# ML estimates for real and hypothetical materials (not simulated directly)

Calculations on Si(110) with a ScGa overlayer with ML-DFT (r2SCAN) yield a specific interface energy γ_i of 0.05 J m⁻².
With ML-DFT (r2SCAN), we obtain for ZnS(110) with a Mo3S4 overlayer a specific interface energy γ_i of 0.98 J m⁻².
With ML-DFT (r2SCAN), we obtain for TiRh3 on β-Ga2O3(001) a specific interface energy γ_i of 0.78 J m⁻².
Calculations on In on InP(110) with ML-DFT (r2SCAN) yield a specific interface energy γ_i of 0.37 J m⁻².
With ML-DFT (r2SCAN), we obtain for Si(111) with a ScRh3 overlayer a specific interface energy γ_i of -1.80 J m⁻².
Calculations on AlGaAs2(001) with a Sc3RuC4 overlayer with ML-DFT (r2SCAN) yield a specific interface energy γ_i of -0.23 J m⁻².
With ML-DFT (r2SCAN), we obtain for N-terminated diamond(111) with a Zn overlayer a specific interface energy γ_i of 3.95 J m⁻².
With ML-DFT (r2SCAN), we obtain for CdSe(0001) with an AuGa overlayer a specific interface energy γ_i of 0.42 J m⁻².
With ML-DFT (r2SCAN), we obtain for Fe on InAs(110) a specific interface energy γ_i of 3.24 J m⁻².
With ML-DFT (r2SCAN), we obtain for NbPd3 on Si(110) a specific interface energy γ_i of -0.12 J m⁻².
With ML-DFT (r2SCAN), we obtain for BP(110) with a ZrNi overlayer a specific interface energy γ_i of 0.48 J m⁻².
Calculations on Si(111) with a VNi2Ga overlayer with ML-DFT (r2SCAN) yield a specific interface energy γ_i of -0.16 J m⁻².